Surrogate-model predictions for possibly hypothetical materials (not simulated directly)

Calculations on melt-quenched amorphous Si–O–H (68 at.% Si, 12 at.% O and 20 at.% H, density 2.196 g/cm³) with ML-r²SCAN (remark: a learned potential made the glass) yield a DC dielectric constant of 11.8.

With ML-r²SCAN, we obtain for melt-quenched amorphous silicon hafnium tin oxide (Hf/(Si+Hf+Sn) = 0.34, Sn/(Si+Hf+Sn) = 0.07) (remark: a learned potential made the glass) a DC dielectric constant of 7.5.

With ML-r²SCAN, we obtain for melt-quenched amorphous Si-B-O-N (cation ratio Si:B = 92:8, N/(N+O) = 0.42) (remark: a learned potential made the glass) a DC dielectric constant of 5.50.

With ML-r²SCAN, we obtain for amorphous Hf72Mg22La6 oxide (remark: a learned potential made the glass) a DC dielectric constant of 18.3.

Calculations on melt-quenched amorphous InGaAlSnOx (In:Ga:Al:Sn = 61:14:13:12) with ML-r²SCAN (remark: a learned potential made the glass) yield a DC dielectric constant of 14.6.

Calculations on melt-quenched amorphous C:H (27 at.% H, density 1.691 g/cm³) with ML-r²SCAN (remark: a learned potential made the glass) yield a DC dielectric constant of 6.35.

Calculations on amorphous Ti43Y33La24 oxide with ML-r²SCAN (remark: a learned potential made the glass) yield a DC dielectric constant of 23.2.

Calculations on amorphous Ge45Sb23Te32 with ML-r²SCAN (remark: a learned potential made the glass) yield a DC dielectric constant of 33.3.

Calculations on melt-quenched amorphous MgInSnOx (Mg:In:Sn = 50:26:24) with ML-r²SCAN (remark: a learned potential made the glass) yield a DC dielectric constant of 13.4.

Calculations on melt-quenched amorphous Nb–In–Te–S (30 at.% Nb, 9 at.% In, 36 at.% Te and 25 at.% S) with ML-r²SCAN (remark: a learned potential made the glass) yield a DC dielectric constant of 21.7.

With ML-r²SCAN, we obtain for melt-quenched amorphous PSiBOx (P:Si:B = 44:37:19) (remark: a learned potential made the glass) a DC dielectric constant of 4.28.

Calculations on melt-quenched amorphous In-Al-O-N (cation ratio In:Al = 98:2, N/(N+O) = 0.79) with ML-r²SCAN (remark: a learned potential made the glass) yield a DC dielectric constant of 19.3.